Formula & Symmetry & Case & Method & Surface energy [J/m2] \\
\hline
monoclinic GdLi3Br6 (110) surface & C2 & - & ML-r²SCAN+rVV10 & 0.24 \\
cubic Mn$_2$FeGe$_2$Sb & P2$_1$3 & (321) surface plane & ML-DFT-r2SCAN & 0.86 \\